Approximate values from a learned model:

* Bi (0001) on Sr-ended SrHfO3 (101) (orthorhombic perovskite structure): ML-r2SCAN+rVV10 with HSE06 band edges n-type SBH 3.53 eV
* CuAu(101) on PbWO4(001) (scheelite structure): ML-r2SCAN+rVV10 with HSE06 band edges n-type SBH 1.54 eV
* Zn (0001) on Ga2O3 (0001) (corundum structure): ML-r2SCAN+rVV10 with HSE06 band edges n-type SBH 1.34 eV
* K(110) on Al2O3(100) (β-gallia structure): ML-r2SCAN+rVV10 with HSE06 band edges n-type SBH 0.93 eV
* CuZn (110) on LiCl (110) (rock salt structure): ML-r2SCAN+rVV10 with HSE06 band edges n-type SBH 4.11 eV
* Cr (110) on GeO2 (100) (rutile structure): ML-r2SCAN+rVV10 with HSE06 band edges n-type SBH 0.19 eV
* Sn(100) on In2O3(0001) (corundum structure): ML-r2SCAN+rVV10 with HSE06 band edges n-type SBH -0.49 eV
* TiN (001) on SrO-ended SrTiO3 (001) (cubic perovskite structure): ML-r2SCAN+rVV10 with HSE06 band edges n-type SBH 0.08 eV
* Al(001) on YAlO3(100) (orthorhombic perovskite structure): ML-r2SCAN+rVV10 with HSE06 band edges n-type SBH 2.65 eV
* Pt (111) on BiOCl (001) (matlockite structure): ML-r2SCAN+rVV10 with HSE06 band edges n-type SBH 0.59 eV
* In (101) on LaGaO3 (010) (orthorhombic perovskite structure): ML-r2SCAN+rVV10 with HSE06 band edges n-type SBH 2.39 eV
* Cr (110) on La2SiO5 (−101) (X1 oxyorthosilicate structure): ML-r2SCAN+rVV10 with HSE06 band edges n-type SBH 2.13 eV